{"compound": "Ag₂Si₂O₅(201)", "space_group": "Pbcm", "method": "ML-r²SCAN+U+rVV10", "ionization potential (IP) [eV]": 6.23}
{"compound": "amorphous Hf67Nb33 oxide", "method": "ML-r2SCAN", "remark": "a learned potential made the glass", "ε(0)": 20.3}